Estimated by a model fitted to DFT

Calculations on P63/mmc Hf3Al3C5(0001) on R-3m SrCN2(01-12) with estimated r2SCAN+rVV10 (remark: this method failed a lab check: work of separation) yield a W_sep of 1.33 J/m². Calculations on Pm-3m BaNbO3(100) on F-43m TiPtGe(110) with estimated r2SCAN+rVV10 (remark: this method failed a lab check: work of separation) yield a W_sep of 2.11 J/m². Calculations on W(110)/Al₂SiO₅(101) (andalusite type) with estimated r2SCAN+rVV10 (remark: this method failed a lab check: a work of adhesion's change between two substrates) yield a W_sep of 1.42 J/m². With estimated r2SCAN+rVV10, we obtain for cubic antiperovskite Na₃OCl(110) covered by cubic Cs₂TeCl₆(110) a W_sep of 0.23 J/m². With estimated r2SCAN+rVV10, we obtain for cubic LaP(100) covered by cubic ZrC(100) (remark: this method failed a lab check: work of separation) a W_sep of 0.97 J/m². With estimated r2SCAN+rVV10, we obtain for tetragonal CaHI(001) covered by tetragonal Cu₂CdSnS₄(001) a W_sep of 0.31 J/m². Calculations on rhombohedral LaSb₅O₁₂(10-14) covered by orthorhombic TiSi(110) with estimated r2SCAN+rVV10 (remark: this method failed a lab check: work of separation) yield a W_sep of 2.44 J/m². Calculations on SnSe(010) (Cmcm) covered by orthorhombic Ti₆Ge₅(010) with estimated r2SCAN+rVV10 (remark: this method failed a lab check: work of separation) yield a W_sep of 1.09 J/m².